Estimated by a model fitted to DFT

## SnO, interstitial W atom with charge +6, tetragonal
surrogate HSE06 results
energy barrier for diffusion (excluding formation): 1.66 eV

## ZnTe (space group F-43m), As migration by the vacancy mechanism, zinc-blende, on Zn's site, paired with a vacancy of Zn, charge +1
ML-estimated r2SCAN results
energy barrier for diffusion (excluding formation): 1.98 eV

## YF3 (space group Pnma), vacancy-assisted S on F sites (with V_F) with charge -2, orthorhombic
ML-predicted HSE06 results
long-range migration barrier: 2.82 eV

## Sc2O3, +3 state of Mn on interstitial sites, bixbyite
ML-r2SCAN results
hopping barrier for long-range diffusion: 1.26 eV

## GaP, Si_P–V_P pair carrying total charge 0, zinc-blende
surrogate r2SCAN results
hopping barrier for long-range diffusion: 2.71 eV

## fluorite CaF2, diffusing La interstitials in charge state +3
ML-r2SCAN results
migration energy: 2.92 eV

## ZnS, Ti_Zn with a neighbouring V_Zn in the -2 charge state, zinc-blende
ML-estimated r2SCAN results
migration barrier: 1.6 eV

## BAs, vacancy-mediated Ca_B (V_B partner) in the -2 charge state, zinc-blende
ML-predicted r2SCAN results
migration enthalpy: 3.65 eV

## SnO2 (space group P42/mnm), C migration by the interstitial mechanism, rutile, charge 0
ML-HSE06 results
migration enthalpy: 1.74 eV

## Si2N2O, diffusing Sn interstitials [+2], orthorhombic
estimated r2SCAN results
migration barrier: 0.96 eV

## wurtzite BeO, mobile interstitial Cr with charge +3
ML-predicted r2SCAN results
energy barrier for diffusion (excluding formation): 2.06 eV

## In2O3 (space group Ia-3), Br substituting O and migrating via a O vacancy [+1], bixbyite
surrogate HSE06 results
activation energy for migration: 2.79 eV